ML-r2SCAN+U gives WAs2O7 (Pmna) a single-crystal elastic constant C33 of 85 GPa.
ML-r2SCAN+rVV10 predicts that the Pt(111) [Fm-3m]/AcH2(111) [Fm-3m] interface has a ΔΦ (film relative to the substrate) of 3.37 eV.
ML-r2SCAN+rVV10 gives Au2CF2 (R-3m) a F_vib including zero-point energy at 200 K of 30.9 meV atom⁻¹.
ML-r2SCAN+rVV10 predicts that the (103) face of F2SbAs (I-42d, no. 122) has an occupied surface-state level above the bulk VBM of 0.188 eV.